Values estimated by a neural network for known or invented materials (not first-principles results):

ML-r2SCAN meta-GGA predicts that melt-quenched amorphous 57.6ZrO$_{2}$·21.7MgO·8.7Ta$_{2}$O$_{5}$·12SiO$_{2}$ (remark: a learned potential made the glass) has a static dielectric constant of 18.2.